This document contains no calculations or measurements, only machine-learned estimates of what each named method would give. Some random noise has been added.

When substitutional B at the plane of contact between TiSi2 and Ge(001) (remark: an idealized interface) is treated with estimated r2SCAN, the dopant segregation energy (positive if the dopant prefers the semiconductor interior to every interface site) is -0.6 eV.
As for the NiAl(110)/Y-ended aluminium diboride-type YB2(11-21) junction incorporating a sheet density of 1.2e15 F atoms per cm² (remark: not checked against measurements), the relaxed work of separation with estimated r2SCAN comes out at 0.5 J/m2.
For the dopant segregation energy of a single Na interstitial at the interface between TaIr3 and Si(110) (remark: an idealized interface), estimated r2SCAN yields about -1.71 eV.
The entry for Ga substituting for Si at the interface of Si(111) with an overlayer of IrGe (remark: an idealized interface) records the estimated r2SCAN segregation energy (energy change on moving the dopant from inside the semiconductor to its most stable interface site) as -0.3 eV.
With the estimated HSE06 functional, the neutral-pair binding energy (positive when the pair is more stable than its separate neutral parts) for Cl at a site normally held by O directly beside a single Hf atom replacing Si in ZrSiO4 works out to 1.8 eV.
With estimated r2SCAN, the bulk-to-interface transfer energy (dopant energy at the best interface site minus that in the semiconductor) for an extra Cu atom between lattice sites at the junction of Os and Si(111) (remark: an idealized interface) is -0.7 eV.
For the first-neighbour pair formed by an empty Sr lattice site and one Pd atom in an interstitial position in tetragonal SrTiO3, estimated HSE06 gives the neutral-pair binding energy as 4.78 eV.
